A fitted model's guesses for real and hypothetical materials (not first-principles results):

[ML-r2SCAN+rVV10] (10-4) LiBa2AlO4 surface (P21/m, #11), from the bulk band edges: ionization potential = 4.21 eV
[ML-DFT-r2SCAN] RaB2O4 (R-3c), (0001) surface, from the bulk band edges: ionization potential = 5.48 eV